Machine-learning estimates, not calculations

Compound & Method & Work of separation [J/m²] \\
\hline
GdScO$_3$ (100) (Pnma)/LaN (100) (Fm$\bar{3}$m) interface & ML-estimated r2SCAN+rVV10 & 1.01 \\